Ca<sub>4</sub>LaZn<sub>2</sub>Hg<sub>3</sub>Au (space group P-3m1) by ML-r2SCAN -> imaginary dielectric function ε<sub>2</sub> (interband only) at 2 eV 11.7
YRuMn<sub>2</sub>Ga<sub>4</sub> (space group R-3m) by ML-r2SCAN -> R(650 nm) 52.6 %